Estimates, from a fitted model

Columns: ML-estimated formation enthalpy [eV/atom]; ML-estimated thermal conductivity [W m⁻¹ K⁻¹]; ML-estimated volume per atom [Å³/atom]; ML-estimated melting point [kelvins]
RbReS₄: -0.68 1.6 27.1 878
CuO₆ (Pnma, no. 62): -0.06 3.4 13.26 352
Al₂Rh: -0.82 44 14.73 1669
RbIrO₃: -1.21 2.6 15.05 1273
La₇I₁₀: -1.50 3.9 38.1 1220
TaBr4: -1.04 1.1 29.3 688
BaSO₃: -2.48 2.4 16.12 1314
As3Rh2: -0.47 6.8 16.56 1408
Mo₀.₉₅Ni₂.₀₅ (Immm, no. 71): -0.08 42 12.19 1712
CoCl₃ (C2/m, no. 12): -0.88 1.9 21.6 512
V₃Hg₂As₂P₃O₁₈: -2.05 1.6 12.65 1180
Ca₂Be₉CdAs₈: -0.48 5.3 16.56 1666
RhCo7: -0.02 110 11.49 1660
TeAs2 (Pnnm): -0.05 1.8 25.3 756
Cs₂KCeI₆ (Fm3̄m, no. 225): -1.76 0.51 50.5 935
ordered PdAl₀.₅Ga₀.₅: -0.78 44 14.37 1495
CdYb₂ (Fd3̄m, no. 227): -0.30 22 31.5 991
Ge₂Rh: -0.41 15 15.90 1253
SbCuO3F: -1.53 4.5 12.11 1252
CdRuF₆: -2.11 1.9 14.02 814
KIBr2O2: -0.91 0.53 25.4 542
GdCo0.85Fe0.15O2.968: -2.61 4.2 10.84 1924
Ba₃Ca₃Si₆RuO₂₀: -3.16 2.3 13.61 1756
KNb₃F₁₆: -3.20 1.2 15.21 468